Estimates, from a fitted model

ML-estimated energy gap [electronvolts]
B21CsH8O36, 7.1
As3Ge2O12Rb (R-3c, No. 167), 4.6
Cl4EuRb (Pnma, No. 62), 3.1
NiCu2O3 (Pmmn), 1.4
CsSnCl2.8Br0.2, 2.6
Ag5CsS3, 1.3
Ag3CsDy2O5, 2.9
Sn0.98Ge0.02O2 (Pa-3, No. 205), 3.7
Ba2YbSbSe4.98Te0.02, 1.4
Rb2AgBi0.1Sb0.9Br6, 2.1
AgBaNdSe3, 2.1
Cs4Pd3Sb3Se12 (Pm-3n, No. 223), 1.2
Cs0.98Rb0.02PbCO3F, 4.2
B2FeO4, 3.7
CsScTe1.96S0.04, 1.7
Cl3Cs2I3Pt, 1.5